ML-r2SCAN gives O<sub>48</sub>P<sub>12</sub>SnSrTi<sub>8</sub> (space group P2<sub>1</sub>, #4) a conduction-band effective mass of 31 m₀. ML-r2SCAN with hybrid band edges predicts that the InGaAs<sub>2</sub>–a-Ge<sub>2</sub>Nb<sub>2</sub>O<sub>9</sub> interface (remark: a learned potential made the glass; this method failed a lab check) has a conduction band offset (Ge<sub>2</sub>Nb<sub>2</sub>O<sub>9</sub> relative to InGaAs<sub>2</sub>) of 1.83 eV.